Learned estimates of DFT results for real and hypothetical materials (not simulated directly)

Task: estimate the ML-r2SCAN+rVV10 result for ZnPdSr<sub>2</sub> (R3m).
Answer: shear modulus 9.7 GPa

Q: What does ML-DFT-PBEsol give for Sc3SnB (Pm-3m)?
A: The shear modulus is 73 GPa.

Task: estimate the ML-DFT (r2SCAN) result for ordered Ba<sub>0.75</sub>Sr<sub>0.25</sub>LiAs (P4<sub>3</sub>2<sub>1</sub>2).
Answer: shear modulus 26.2 GPa

Q: What does ML-DFT-PBEsol give for BiSn<sub>2</sub>ZnTl<sub>23</sub>O<sub>38</sub> (P-42m)?
A: The shear modulus is 34.3 GPa.

Q: What does ML-DFT (r2SCAN) give for CrIn<sub>8</sub>Sr<sub>7</sub>F<sub>40</sub> (P-1)?
A: The shear modulus is 29.1 GPa.

Q: What does ML-DFT (r2SCAN) give for MgHgZnF6 (P-31c)?
A: The shear modulus is 26.2 GPa.

Task: estimate the ML-r2SCAN+U+rVV10 result for BaNiInO4 (P-1).
Answer: shear modulus 38.6 GPa

Task: estimate the ML-DFT (r2SCAN) result for Ir<sub>5</sub>Sn<sub>3</sub>Y<sub>4</sub> (P1).
Answer: shear modulus 51 GPa